Within ML-r²SCAN, tetragonal DyPaO4 (I4_1/amd) is found to have a vibrational free energy F_vib at T = 1000 K of -244 meV atom⁻¹.
Within ML-r²SCAN, Au2In2Te3S (C2) is found to have a vibrational free energy F_vib at T = 1000 K of -531 meV atom⁻¹.